Estimates from a network trained on simulations for possibly hypothetical materials (not simulated directly):

ML-r²SCAN run on monoclinic Sb2O5 (Cm, monoclinic) finished: hole polaron stabilization energy = 349 meV
ML-r²SCAN run on tetragonal Zr4AgGa5 (P4/mmm, tetragonal) finished: transverse contraction ratio = 0.30
ML-r²SCAN run on orthorhombic BaSr3SiAuO7 (Cmcm, orthorhombic) finished: estimated dE_g/d ln V = -0.8 eV
ML-r²SCAN+rVV10 run on ScYSb (I4/mmm) finished: reflectance at 550 nm = 34 %